# Properties predicted by machine learning for real and hypothetical materials (not simulated directly)

Crystal & Method & Remark & Result \\
\hline
In0.5625Al0.4375As0.8125P0.1875/In0.375Al0.625As0.75P0.25 interface on InP(001) & ML-HSE06 + spin-orbit coupling & this method failed a lab check & VBM of In0.5625Al0.4375As0.8125P0.1875 relative to In0.375Al0.625As0.75P0.25 0.0 eV \\
In0.875Al0.125As/In0.625Ga0.375As interface on In0.625Ga0.375As(110) & ML-HSE06 + spin-orbit coupling & this method failed a lab check & VBM of In0.875Al0.125As relative to In0.625Ga0.375As 0.0 eV \\
In0.875Al0.125As0.6875P0.3125/CdS0.4375Se0.5625 interface on InP(001) & ML-HSE06 + spin-orbit coupling & this method failed a lab check & VBM of In0.875Al0.125As0.6875P0.3125 relative to CdS0.4375Se0.5625 0.8 eV \\
Al0.8125Ga0.1875As/Hg0.6875Zn0.3125S0.75Se0.25 interface on Si(001) & ML-HSE06 + spin-orbit coupling & this method failed a lab check & VBM of Al0.8125Ga0.1875As relative to Hg0.6875Zn0.3125S0.75Se0.25 0.3 eV \\
Hg0.3125Mg0.6875Se0.125Te0.875/indium antimonide interface on CdS0.1875Te0.8125(001) & ML-HSE06 + spin-orbit coupling & this method failed a lab check & VBM of Hg0.3125Mg0.6875Se0.125Te0.875 relative to InSb -1.1 eV \\
gallium nitride/In0.0625Al0.875Ga0.0625N interface on In0.3125Al0.6875N(0001) & ML-HSE06 + spin-orbit coupling & this method failed a lab check & VBM of GaN relative to In0.0625Al0.875Ga0.0625N 0.5 eV \\
CdSe0.3125Te0.6875/CdSe0.6875Te0.3125 interface on Al0.0625Ga0.9375Sb(001) & ML-HSE06 + spin-orbit coupling & this method failed a lab check & VBM of CdSe0.3125Te0.6875 relative to CdSe0.6875Te0.3125 0.3 eV \\
Zn0.875Cd0.125Se/MgS on Zn0.875Cd0.125Se(001) & ML-HSE06 + spin-orbit coupling & this method failed a lab check & VBM of Zn0.875Cd0.125Se relative to MgS 1.6 eV \\